Estimates for ideal, clean interfaces

PdCoO₂(0001) [R3̄m] grown on ZnS(111)A [F4̄3m] by ML-estimated r2SCAN+rVV10 (remark: this method failed a lab check: work of separation) → ideal work of separation (W_sep) 2.18 J/m^2
PtSi(100) [Pnma] grown on InSe(0001) [P6̄m2] by ML-estimated r2SCAN+rVV10 (remark: this method failed a lab check: work of separation) → ideal work of separation (W_sep) 0.4 J/m^2
I-42m Cu2CdSnTe4(101) on Immm LiC(101) by ML-estimated r2SCAN+rVV10 → ideal work of separation (W_sep) 0.42 J/m^2
Ir(111) on NiGe(210) (MnP structure) by ML-estimated r2SCAN+rVV10 (remark: this method has passed no lab check, and failed one on pairs that react) → separation work 3.4 J/m^2
Re(0001) deposited on orthorhombic perovskite-structured LaGaO₃(100) by ML-estimated r2SCAN+rVV10 (remark: this method failed a lab check: a work of adhesion's change between two substrates) → separation work 1.76 J/m^2
TiAl(101) [P4/mmm] grown on KZnF₃(100) [Pm3̄m] by ML-estimated r2SCAN+rVV10 (remark: this method failed a lab check: work of separation) → ideal work of separation (W_sep) 1.62 J/m^2
CoSi(100) [P2₁3] grown on LiGa(100) [Fd3̄m] by ML-estimated r2SCAN+rVV10 → ideal work of separation (W_sep) 2.43 J/m^2
Cr₃C₂(100) [Pnma] grown on SiS₂(010) [Ibam] by ML-estimated r2SCAN+rVV10 (remark: this method failed a lab check: work of separation) → ideal work of separation (W_sep) 1.56 J/m^2
InGaSb₂(100) [P4̄m2] [zincblende (110)] grown on Ca₄Bi₂O(001) [I4/mmm] by ML-estimated r2SCAN+rVV10 → ideal work of separation (W_sep) 0.48 J/m^2
Cmcm HfSi2(010) on Pnma IrGe(011) by ML-estimated r2SCAN+rVV10 → ideal work of separation (W_sep) 3.41 J/m^2
NbRu(110) [P4/mmm] grown on ZrSi(010) [Cmcm] by ML-estimated r2SCAN+rVV10 → ideal work of separation (W_sep) 4.65 J/m^2
Ni₃S₂(101̄1) [R32] grown on DyNiSb(100) [F4̄3m] by ML-estimated r2SCAN+rVV10 (remark: this method failed a lab check: work of separation) → ideal work of separation (W_sep) 1.93 J/m^2
NbAs(101) [I4₁md] grown on KErS₂(0001) [R3̄m] by ML-estimated r2SCAN+rVV10 (remark: this method failed a lab check: work of separation) → ideal work of separation (W_sep) 0.32 J/m^2
I4122 CdAs2(100) on R3m InSe(0001) by ML-estimated r2SCAN+rVV10 → ideal work of separation (W_sep) 0.35 J/m^2
In(101) [I4/mmm] grown on NaInS₂(101̄4) [R3̄m] by ML-estimated r2SCAN+rVV10 (remark: this method failed a lab check: work of separation) → ideal work of separation (W_sep) 0.51 J/m^2
TaS₂(0001) [P6₃/mmc] grown on HfS₂(0001) [P3̄m1] by ML-estimated r2SCAN+rVV10 (remark: this method failed a lab check: work of separation) → ideal work of separation (W_sep) 0.29 J/m^2
Cmcm TiSi2(001) on P-3m1 HfTe2(0001) by ML-estimated r2SCAN+rVV10 → ideal work of separation (W_sep) 0.54 J/m^2
SrGd₂O₄(001) [Pnma] grown on MgI₂(0001) [P3̄m1] by ML-estimated r2SCAN+rVV10 → ideal work of separation (W_sep) 0.23 J/m^2
TiB₂(101̄1) [P6/mmm] grown on HfTe₂(0001) [P3̄m1] by ML-estimated r2SCAN+rVV10 → ideal work of separation (W_sep) 0.68 J/m^2
TaN(101̄1) [P6̄m2] grown on CdF₂(111) [Fm3̄m] by ML-estimated r2SCAN+rVV10 (remark: this method failed a lab check: work of separation) → ideal work of separation (W_sep) 2.58 J/m^2
YP(100) [Fm3̄m] grown on Al₂O₃(100) [C2/m] by ML-estimated r2SCAN+rVV10 (remark: this method failed a lab check: work of separation) → ideal work of separation (W_sep) 0.47 J/m^2
SnSe(100) [Pnma] grown on InAs(110) [F4̄3m] by ML-estimated r2SCAN+rVV10 → ideal work of separation (W_sep) 0.33 J/m^2
SiO₂(101) [I4̄2d] grown on TlAgTe(001) [Pnma] by ML-estimated r2SCAN+rVV10 → ideal work of separation (W_sep) 1.78 J/m^2
In(101) deposited on Ti-terminated 211 MAX-structured Ti₂AlN(0001) by ML-estimated r2SCAN+rVV10 (remark: this method has passed no lab check, and failed one on pairs that react) → separation work 3.06 J/m^2
Fd-3m Pd13Te3(111) on P63/mmc Sc2O2S(0001) by ML-estimated r2SCAN+rVV10 (remark: this method failed a lab check: work of separation) → ideal work of separation (W_sep) 1.01 J/m^2
Pd₃Sn(100) [Pm3̄m] grown on Sr₃SnO(110) [Pm3̄m] by ML-estimated r2SCAN+rVV10 → ideal work of separation (W_sep) 1.93 J/m^2
YGe(010) [Cmcm] grown on Ga(111) [Cmce] by ML-estimated r2SCAN+rVV10 → ideal work of separation (W_sep) 1.98 J/m^2
Im-3m V(110) on P63/mcm Ti5Si3(0001) by ML-estimated r2SCAN+rVV10 → ideal work of separation (W_sep) 4.48 J/m^2
Ir(110) [Fm3̄m] grown on YbIn(111) [Pm3̄m] by ML-estimated r2SCAN+rVV10 → ideal work of separation (W_sep) 3.78 J/m^2
ZrSiSe(001) [P4/nmm] grown on NdRhO₃(100) [Pnma] by ML-estimated r2SCAN+rVV10 (remark: this method failed a lab check: work of separation) → ideal work of separation (W_sep) 0.82 J/m^2
Ti₃O(0001) [P3̄1c] grown on Ge₂ON₂(100) [Cmc2₁] by ML-estimated r2SCAN+rVV10 (remark: this method failed a lab check: work of separation) → ideal work of separation (W_sep) 4.74 J/m^2
ScSe(100) [Fm3̄m] grown on PbTiO₃(210) [P4mm] by ML-estimated r2SCAN+rVV10 (remark: this method failed a lab check: work of separation) → ideal work of separation (W_sep) 1.77 J/m^2